Properties predicted by machine learning (not simulated directly):

compound & space group & case & method & remark & result \\
\hline
C13H20O7 & P21 & - & ML-DFT-r2SCAN & - & conduction-band effective mass 10.5 m0 \\
amorphous C37Y34Si29 at 2.742 g/cm³ & - & - & ML-DFT-r2SCAN & a learned potential made the glass & zero-frequency dielectric constant 17.5 \\
Mg$_3$Fe$_4$Sb$_9$P$_8$ & I4/mmm, tetragonal & - & ML-DFT-r2SCAN & - & G 53 GPa \\
NbSeCl3 & P2/c & Cl vacancy, in the growth that favours it most & ML-r²SCAN+rVV10 with HSE06 band edges & further charges may be stable & defect formation energy at mid-gap 1.45 eV \\